# Estimates from a network trained on simulations for possibly hypothetical materials

Formula	Space group	Functional	Effective mass (holes) [m₀]
Gd2Te2Se	P-3m1	ML-DFT-r2SCAN	0.53
Cd2BeO3	P-421m	ML-DFT-r2SCAN	1.70
P4H12BN	P-1	ML-r2SCAN+rVV10	4.3
CsCON5	P21/c	ML-DFT-r2SCAN	19.5
VSb4O12	C2/m	ML-r2SCAN+U+rVV10	11.9
LuBiS3	Pnma	ML-DFT-r2SCAN	1.16
AcH3TiH3Ac4H5O6	P3m1	ML-r2SCAN+rVV10	2.93
Mg3TaO5	P2/c	ML-DFT-r2SCAN	3.5
Rb2LiAsI6	C2/m	ML-r2SCAN+U+rVV10	1.47
NaSr2Fe2N3	C2/c	ML-DFT-r2SCAN	1.72
K2CuNpO6	I4/m	ML-r2SCAN+U	3.4
Mn2Cu2ZrS5	C2/m	ML-DFT-r2SCAN	0.86
Y7Sc21Rh2S45	P2/m	ML-DFT-r2SCAN	2.19
Sr16Ti9Tc7O48	Fm-3m	ML-r2SCAN+U	2.28
K5Cu3O4	P21	ML-r2SCAN+U	19.4
Sr5Cd6O12	P2/c	ML-DFT-r2SCAN	2.03
Tl2PaNp2Se6	C2/m	ML-r2SCAN+rVV10	12.7
CsV(SO4)2	P-3	ML-r2SCAN+U	9.0
Ca2GdVO6	P21/c	ML-DFT-r2SCAN	3.9
Ra3CaGe2O6	P-3m1	ML-DFT-r2SCAN	1.06
C9H16O5Pt	P21	ML-r2SCAN+rVV10	9.2
SnC4O4·6H2O	P21/c	ML-r2SCAN+U+rVV10	7.0
MgMnV4O12	P-1	ML-r2SCAN+U	11.1
NaErMgPoH4	P1	ML-DFT-r2SCAN	0.76